Approximate values: calculated results with some random noise added.

We report the approximate r2SCAN+rVV10 ideal work of separation for the RuAl (110)/N-terminated MoN (11−20) interface (remark: this method failed its lab check) as about 2.92 J/m^2.
The ideal work of separation for SrZn$_2$P$_2$ (10-11) (P-3m1) deposited on Ba$_2$SnO$_4$ (001) (I4/mmm), according to approximate r2SCAN+rVV10, is about 1.08 J/m^2.
The predicted ideal work of separation for ScAl$_3$ (100) (Pm-3m) deposited on LaBi (100) (Fm-3m), using approximate r2SCAN+rVV10, is 1.26 J/m^2.
Approximate r2SCAN+rVV10 | Cu$_2$SiS$_3$ (010) (Cc) deposited on GeSb$_2$Te$_4$ (0001) (R-3m) | ideal work of separation | about 0.2 J/m^2
In approximate r2SCAN+rVV10, the ideal work of separation associated with Ta$_3$AlC$_2$ (0001) (P6$_3$/mmc) deposited on NbRh$_3$ (111) (Pm-3m) is about 5.59 J/m^2.
We report the approximate r2SCAN+rVV10 ideal work of separation for the Ag (111)/Hf-terminated SrHfO$_3$ (010) interface (remark: this method failed a lab check: a work of adhesion's change between two substrates) as 1.2 J/m^2.
Q: What is the approximate r2SCAN+rVV10 ideal work of separation for YInO$_3$ (10-10) (P6$_3$cm) deposited on ScPtSb (100) (F-43m)? A: about 2.1 J/m^2.
Evaluating the ideal work of separation for P63/mmc La(0001) on Fm-3m NiSi2(111) with approximate r2SCAN+rVV10 gives about 3.1 J/m^2.
The approximate r2SCAN+rVV10 result for the ideal work of separation of the Ta (110)/rutile-structured TiO$_2$ (110) interface (remark: this method failed a lab check: a work of adhesion's change between two substrates) is 2.05 J/m^2.
If approximate r2SCAN+rVV10 is used for ScAl$_3$ (111) (Pm-3m) deposited on Cr$_2$AlC (0001) (P6$_3$/mmc), the resulting ideal work of separation is 5.24 J/m^2.
The approximate r2SCAN+rVV10 ideal work of separation for Im-3m V(110) on P-4m2 AlInAs2(100) [zincblende (110)] (remark: this method failed a lab check: work of separation) is about 3.0 J/m^2.
The approximate r2SCAN+rVV10 value of the ideal work of separation for Fm-3m BaF2(110) on Pn-3m Cu2O(110) is 1.28 J/m^2.
Modelling YSi (001) (Cmcm) deposited on BeO (10-10) (P6$_3$mc) (remark: this method failed a lab check: work of separation) with approximate r2SCAN+rVV10, one finds that the ideal work of separation is 1.48 J/m^2.
Note on MgGeN$_2$ (010) (Pna2$_1$) deposited on Na$_2$Te (110) (Fm-3m): ideal work of separation with approximate r2SCAN+rVV10 is about 0.85 J/m^2.
At the approximate r2SCAN+rVV10 level, the ideal work of separation for I-42m Cu2ZnSiTe4(001) on P63/mmc SrCuAs(10-10) is 0.82 J/m^2.
The ideal work of separation for CaIn$_2$P$_2$ (0001) (P6$_3$/mmc) deposited on SrMg$_2$As$_2$ (0001) (P-3m1), according to approximate r2SCAN+rVV10, is about 0.84 J/m^2.
If approximate r2SCAN+rVV10 is used for YOF (0001) (R-3m) deposited on HfSiO$_4$ (100) (I4$_1$/amd), the resulting ideal work of separation is about 1.06 J/m^2.
With exchange and correlation described by approximate r2SCAN+rVV10, the ideal work of separation for NiSb$_2$ (010) (Pnnm) deposited on Nb$_5$Te$_4$ (100) (I4/m) is about 1.0 J/m^2.
